Surrogate-model predictions

[ML-estimated r²SCAN+rVV10] Pm-3m VRh3 (100) covered by I-4 Zr3Te (100): work of separation per unit area = 3.73 J m-2